Y<sub>3</sub>Hf<sub>2</sub>AlS<sub>10</sub> (space group P-3m1, No. 164), at 300 K / ML-r2SCAN+rVV10 / k<sub>L</sub> (no isotope scattering): 5.0 W/(m K)
CrRhPd2 (space group C2/m) / ML-HSE06 hybrid DFT / estimated band gap: 0.00 eV